Estimates, from a fitted model

# ML-estimated dielectric constant ε_∞; ML-estimated Debye θ [K]; ML-estimated thermal conductivity κ [W/mK]; ML-estimated highest optical mode frequency [cm⁻¹]
AsEuNaSe4 8.0, 169, 0.83, 276
BrC4KN4 2.44, 159, 2.17, 2300
BiO6Sc3 (#5) 4.75, 475, 2.49, 721
Al0.2632Au0.0168In0.04Ga0.68N 4.90, 629, 15.7, 772
Pb0.45Sn0.55Se 26.0, 187, 0.95, 68.8
BeAl1.9Cr0.1O4 2.97, 999, 18.5, 917
AgGaMg2S4 4.53, 297, 1.58, 382
BiSbSe2S 18.0, 185, 0.67, 252
Zn0.92Fe0.08O 3.83, 419, 11.7, 580
Ga3O6Y 3.62, 526, 6.7, 767
La2Fe2CuTe3S3 11.8, 230, 1.32, 326
Al0.036La0.084Ga0.38In0.5P 9.5, 335, 4.24, 399
S3TiY 8.7, 349, 1.15, 365
Fe2Se3O8 (P63mc) 3.85, 274, 2.91, 867
BaGa3LaO7 3.44, 378, 2.23, 796
Cu0.88Fe0.12O 7.1, 365, 4.02, 606